A fitted model's guesses for known or invented materials (not calculations)

When the InP1−xSbx (x = 0.0625)–Al0.5625Ga0.4375As0.9375Sb0.0625 heterointerface on a (001) InP substrate is calculated with ML-HSE06 + SOC (remark: this method failed a lab check), the barrier height for holes going from the first layer to the second layer is -0.2 eV.
When amorphous Si50Sc27La23 oxynitride with 27% N is calculated with ML-DFT-r2SCAN (remark: a learned potential made the glass), the formation energy per atom is -2.8 eV/atom.
We ran ML-r2SCAN+rVV10 with HSE06 band edges on the bcc Cr (110)/orthorhombic Zn2SnO4 (001) [spinel (100)] interface (remark: this method failed a lab check) and found that its electron injection barrier is -0.1 eV.
When interstitial Br in PdBr4 (Fdd2) is calculated with ML-DD-RSH-CAM (remark: further charges may be stable), the E(+1/0) - E_VBM is 1.1 eV.